ML-r2SCAN predicts that TaCu2O6 (P42/mnm) has a compression modulus of 200 GPa.